Rough figures, taken from calculations and perturbed at random.

Question: For Ge in place of Ga or In at the interface of In0.5Ga0.5As on InP(001) (1.43×10¹⁴ per cm²), what is the interface segregation energy with respect to a bulk-like site in InP in approximate HSE06? Answer: about -0.19 eV.
The three-dimensional diffusion barrier (upper limit) for diffusion of Zn-site Ti via Zn vacancies in ZnO (zinc oxide) (net charge 0), according to approximate r²SCAN, is about 2.1 eV.
Modelling O migration by the vacancy mechanism in YF3 (Pnma, orthorhombic, on F's site, paired with a vacancy of F, charge 0) with approximate r²SCAN, one finds that the highest saddle-point energy for solute jumps is 1.1 eV.
The approximate r²SCAN+rVV10 with HSE06 band edges value of the conduction-band edge of the film above that of the substrate for Pd3P2S8(0001) (P-3m1) covered by Ge4As2Te7(0001) (R-3m) is -0.25 eV.
Using approximate HSE06, we find that the interface segregation energy with respect to a bulk-like site in In0.5Ga0.5As for the In0.5Al0.5As/In0.5Ga0.5As(001) heterostructure with an interfacial As atom replaced by N (1.44 x 10^14 cm^-2) is -0.63 eV.
Q: What is the approximate HSE06 + SOC electron injection barrier shift for Sb for Si in plane 2 (site 2, with 1 Ti and 4 Si as neighbours) at a contact of amorphous Ti0.50Si0.50 on Si, sample 26? A: about -0.06 eV.
This section concerns C2/c V2Se9(110) on I4/mmm Rb2HgO2(001), whose valence-band edge of the film above that of the substrate in approximate r²SCAN+rVV10 with HSE06 band edges is about 0.0 eV.
For the minimum energy found with respect to the nearest pair for charge +1 and defect–defect distance 4.35 Å for a P–Si defect pair (P_C–Si_C) in 4H-CSi (P6_3mc, #186), the approximate r²SCAN value is -0.1 eV.
Modelling N on O's site in monoclinic HfO2 (P21/c) with approximate HSE06, one finds that the metastable charge-state transition level (3+/2+) referenced to the VBM is 1.41 eV.
[approximate r²SCAN] The metastable charge-state transition level (3−/4−) referenced to the VBM for a vacancy of Al next to interstitial H in alpha-Al2O3 (R-3c) (remark: the host may rearrange around v_Al–H_i(-4); v_Al–H_i(-4) may not be converged) is 5.0 eV.
Approximate HSE06 puts the highest saddle-point energy for solute jumps for diffusion of S-site O via S vacancies in zinc-blende SZn (doubly positive) at 1.5 eV.
Checked the approximate HSE06 binding energy E_b (positive = bound) for p-type limit, E_F = E_v for a Mg–vacancy defect pair (Mg_Ga–V_As) in GaAs (gallium arsenide) (remark: v_As can rearrange into a lower defect) and got about 1.2 eV.
In the approximate r²SCAN+rVV10 description of the Mo(111)–ML arsenene interface (remark: the sheet didn't stay whole), the work per unit area to rigidly separate the interface is about 5.5 J m-2.
Next is a-HfO2 covered by crystalline TaZrC2, with 2 O/nm² at the interface (remark: a learned potential made the glass), where approximate r²SCAN puts the unrelaxed W_ad at about 3.0 J m-2.
